Q: What does ML-r2SCAN+rVV10 give for L12 VRh3(100)/palmierite-type Ba3P2O8(0001), fit 2 (remark: this method failed a lab check)?
A: The work of separation W_sep is 0.74 J/m^2.

Task: estimate the ML-r2SCAN+rVV10 result for cubic BaO(100)/cubic LuNiSb(110) (remark: this method failed a lab check).
Answer: work of separation W_sep 1.07 J/m^2